| Compound | Space group | System | Theory | Phonon thermal conductivity of the isotopically pure crystal [W/m·K] |
|---|---|---|---|---|
| FeSb(BO3)2 | P-1 | at a temperature of 300 K | ML-r2SCAN+U | 4.3 |